Machine-learning estimates, not calculations

- RbNdSe₂(0001)/CuPN₂(100): estimated r2SCAN+rVV10 work per unit area to separate the interface into two free surfaces 0.83 J m-2
- P63/mmc Mg(0001) on R-3m KLaTe2(10-11): estimated r2SCAN+rVV10 (remark: this method failed a lab check: work of separation) work per unit area to separate the interface into two free surfaces 0.35 J m-2
- HfTe₃(001)/PbZrO₃(001): estimated r2SCAN+rVV10 (remark: this method failed a lab check: work of separation) work per unit area to separate the interface into two free surfaces 0.54 J m-2
- Pt₂B(0001)/RbH(100): estimated r2SCAN+rVV10 (remark: this method failed a lab check: work of separation) work per unit area to separate the interface into two free surfaces 1.32 J m-2
- P6/mmm TaB2(10-12) on F-43m YPtSb(110): estimated r2SCAN+rVV10 (remark: this method failed a lab check: work of separation) work per unit area to separate the interface into two free surfaces 3.05 J m-2
- SmSF(001)/ZnSnP₂(100): estimated r2SCAN+rVV10 work per unit area to separate the interface into two free surfaces 0.57 J m-2
- GdTaO₄(010)/MgAl₂Se₄(0001): estimated r2SCAN+rVV10 work per unit area to separate the interface into two free surfaces 0.28 J m-2
- AuSn(10-10)/Sc₂C(0001): estimated r2SCAN+rVV10 work per unit area to separate the interface into two free surfaces 2.51 J m-2
- Ti₄O₅(100)/In(001): estimated r2SCAN+rVV10 work per unit area to separate the interface into two free surfaces 1.48 J m-2
- La-terminated La₂SiO₅(010)/Ga(010) interface: estimated r2SCAN+rVV10 (remark: this method failed a lab check: a work of adhesion's change between two substrates) reversible work per unit area to separate the interface into two free surfaces 0.97 J m-2
- trigonal Pr₂O₃(0001)/MgGeP₂(110): estimated r2SCAN+rVV10 work per unit area to separate the interface into two free surfaces 1.19 J m-2
- P63/mmc LiO(0001) on Pm-3m TlBr(110): estimated r2SCAN+rVV10 work per unit area to separate the interface into two free surfaces 0.82 J m-2
- HgIn(01-12)/BeF₂(10-10): estimated r2SCAN+rVV10 (remark: this method failed a lab check: work of separation) work per unit area to separate the interface into two free surfaces 0.45 J m-2
- P-1 Fe3Al2Si3(001) on R-3m Sr2NBr(0001): estimated r2SCAN+rVV10 work per unit area to separate the interface into two free surfaces 0.53 J m-2
- WSi₂(101)/NiSb(10-10): estimated r2SCAN+rVV10 work per unit area to separate the interface into two free surfaces 1.7 J m-2
- Ba₂ZnBi₂(010)/ferroelectric orthorhombic HfO₂(100): estimated r2SCAN+rVV10 work per unit area to separate the interface into two free surfaces 0.88 J m-2
- Pt₃Ge₂(101)/NaErS₂(0001): estimated r2SCAN+rVV10 (remark: this method failed a lab check: work of separation) work per unit area to separate the interface into two free surfaces 0.67 J m-2
- CoAl(110) on Ti-ended TiB2(0001) (aluminium diboride structure): estimated r2SCAN+rVV10 (remark: this method has passed no lab check, and failed one on pairs that react) reversible work per unit area to separate the interface into two free surfaces 4.88 J m-2
- CuGaSe₂(101)/CsCl(110): estimated r2SCAN+rVV10 work per unit area to separate the interface into two free surfaces 0.32 J m-2
- cubic CdSe(110)/cubic SrZrO₃(110): estimated r2SCAN+rVV10 work per unit area to separate the interface into two free surfaces 1.07 J m-2
- Fm-3m Cu(111) on Pm-3n V3Ge(110): estimated r2SCAN+rVV10 work per unit area to separate the interface into two free surfaces 3.97 J m-2
- ZrRu(100)/Pt₅Se₄(001): estimated r2SCAN+rVV10 work per unit area to separate the interface into two free surfaces 3.35 J m-2
- Ta₂Ni(211)/Co₂FeAl(100): estimated r2SCAN+rVV10 work per unit area to separate the interface into two free surfaces 5.55 J m-2
- CuZn(110) on YAlO3(010) (orthorhombic perovskite structure): estimated r2SCAN+rVV10 (remark: this method failed a lab check: a work of adhesion's change between two substrates) reversible work per unit area to separate the interface into two free surfaces 1.78 J m-2
- TaTe₄(100)/Cu₁₅Si₄(100): estimated r2SCAN+rVV10 work per unit area to separate the interface into two free surfaces 1.15 J m-2
- Li(110) on Pd-ended PdCoO2(0001) (delafossite structure): estimated r2SCAN+rVV10 (remark: this method has passed no lab check, and failed one on pairs that react) reversible work per unit area to separate the interface into two free surfaces 3.11 J m-2
- Ar(110)/Ba₃MgNb₂O₉(11-20): estimated r2SCAN+rVV10 work per unit area to separate the interface into two free surfaces 0.21 J m-2
- YCu₅(0001)/La₄Ti₃O₁₂(0001): estimated r2SCAN+rVV10 (remark: this method failed a lab check: work of separation) work per unit area to separate the interface into two free surfaces 1.28 J m-2
- I4/mcm Ta2Si(101) on P-6m2 ZrTe(10-10): estimated r2SCAN+rVV10 work per unit area to separate the interface into two free surfaces 1.51 J m-2
- Cmc21 Ca3Ti2O7(110) on Pnna BiNbO4(010): estimated r2SCAN+rVV10 work per unit area to separate the interface into two free surfaces 0.77 J m-2
- Mg(0001)/InSb(100): estimated r2SCAN+rVV10 (remark: this method failed a lab check: work of separation) work per unit area to separate the interface into two free surfaces 0.9 J m-2
- Ag(111) on SrF2(110) (fluorite structure): estimated r2SCAN+rVV10 (remark: this method failed a lab check: a work of adhesion's change between two substrates) reversible work per unit area to separate the interface into two free surfaces 0.4 J m-2